Output of a DFT surrogate for real and hypothetical materials (not calculations)

crystal; method; W_ad (unrelaxed) [J/m2]
TiTe2–1L MoSe2 interface; ML-r2SCAN+rVV10; 0.28
Sb(01-12)–1L Sb2Te3 interface; ML-r2SCAN+rVV10; 0.37
monolayer WSSe (S side down) on Pd(111); ML-r2SCAN+rVV10; 1.32
PdBi2–1L PdS2 interface; ML-r2SCAN+rVV10; 0.39
NiTe2–1L HfS2 interface; ML-r2SCAN+rVV10; 0.28
Cd(0001)–1L ZrS2 interface; ML-r2SCAN+rVV10; 0.59
NiSi2(111)–1L PbI2 interface; ML-r2SCAN+rVV10; 0.24
IrTe2–1L InSe interface; ML-r2SCAN+rVV10; 0.28